Machine-learning estimates, not calculations

At the ML-estimated r2SCAN level, I_Co–V_Co pair in fluorite-type CoSi2 shows an energy barrier for diffusion (excluding formation) of 2.97 eV.
At the surrogate r2SCAN level, Ge on interstitial sites in charge state 0 in β-Ga2O3 shows a hopping barrier for long-range diffusion of 0.47 eV.
At the ML-HSE06 level, S atom at an interstitial site carrying total charge +2 in SnO (P4/nmm) (tetragonal) shows a rate-limiting migration barrier of 1.16 eV.
According to ML-estimated r2SCAN, interstitial Mo atoms with charge +6 in SnO2 (P42/mnm) (rutile) has a diffusion barrier of 1.29 eV.
At the ML-HSE06 level, the +2 state of diffusing Pt interstitials in zircon, ZrSiO4 shows a migration barrier of 1.09 eV.
According to ML-predicted r2SCAN, B_Co with a neighbouring V_Co in Co (hcp) has a long-range migration barrier of 0.79 eV.
At the ML-estimated r2SCAN level, the interstitial N atom carrying total charge +1 in SiO2 (P3221) (α-quartz) shows a migration barrier of 1.35 eV.
At the surrogate r2SCAN level, La substituting Zn and migrating via a Zn vacancy carrying total charge -1 in ZnSe (F-43m) (zinc-blende) shows an energy barrier for diffusion (excluding formation) of 1.79 eV.
At the estimated r2SCAN level, N on interstitial sites in charge state +3 in MgO (rock-salt) shows a hopping barrier for long-range diffusion of 1.34 eV.
At the surrogate r2SCAN level, interstitial arsenic diffusion in LiTaO3 (R3c) (rhombohedral, charge -1) shows a long-range migration barrier of 0.74 eV.
According to ML-predicted r2SCAN, the Zn interstitial carrying total charge +3 in anatase TiO2 has a migration barrier of 0.85 eV.
At the estimated r2SCAN level, Ga atom at an interstitial site carrying total charge -1 in fluorite CaF2 shows a migration barrier of 0.86 eV.
At the ML-estimated HSE06 level, S(i) in charge state -2 in SiC (4H) shows a migration barrier of 1.69 eV.
At the estimated r2SCAN level, Be on the W site paired with a W vacancy in W (Im-3m) (bcc) shows a migration enthalpy of 1.77 eV.
According to surrogate r2SCAN, W(i) in the +2 charge state in Y3Al5O12 (Ia-3d) (garnet) has a migration barrier of 1.34 eV.
According to estimated r2SCAN, Pt_int^+1 in InP (zinc-blende) has an activation energy for migration of 0.61 eV.
At the ML-predicted r2SCAN level, the 0 state of Ru atom at an interstitial site in BeO (wurtzite) shows a migration energy of 1.12 eV.
At the ML-r2SCAN level, Cr migration by the interstitial mechanism in Cu2O (Pn-3m) (cuprite, charge +2) shows a migration energy of 0.6 eV.
According to surrogate HSE06, Mo_Zn + V_Zn complex [-3] in ZnS (zinc-blende) has a long-range migration barrier of 1.64 eV.
At the ML-r2SCAN level, vacancy-mediated Au diffusion in Ge (Fd-3m) (diamond-cubic, on Ge's site, paired with a vacancy of Ge, charge -1) shows a rate-limiting migration barrier of 1.06 eV.
According to ML-HSE06, Te hopping via vacancies in GeO2 (P3121) (α-quartz, on O's site, paired with a vacancy of O, charge +2) has an activation energy for migration of 3.16 eV.
According to ML-estimated r2SCAN, vacancy-assisted Al on Si sites (with V_Si) in fluorite-type NiSi2 has a migration barrier of 1.74 eV.
According to ML-HSE06, diffusing Mn interstitials [+2] in Al2O3 (corundum) has a migration energy of 3.24 eV.
According to ML-estimated r2SCAN, Ta on the Cd site paired with a Cd vacancy carrying total charge -1 in zinc-blende CdTe has an energy barrier for diffusion (excluding formation) of 1.52 eV.
At the estimated HSE06 level, Cu_int^+2 in HfZrO4 (Pc) (ordered ferroelectric) shows a kinetic barrier to long-range diffusion of 1.75 eV.
According to ML-predicted r2SCAN, Ti in interstitial configuration, q = +4 in C (Fd-3m) (diamond-cubic) has a migration barrier of 2.59 eV.
According to estimated r2SCAN, interstitially diffusing P carrying total charge +3 in HfSiO4 (zircon-type) has a hopping barrier for long-range diffusion of 1.84 eV.
At the ML-predicted r2SCAN level, interstitial Cd atoms in the +2 charge state in BN (P63/mmc) (hexagonal) shows a rate-limiting migration barrier of 0.26 eV.
According to ML-r2SCAN, Zr-site As with an adjacent Zr vacancy in ZrN (Fm-3m) (rock-salt) has an activation energy for migration of 3.02 eV.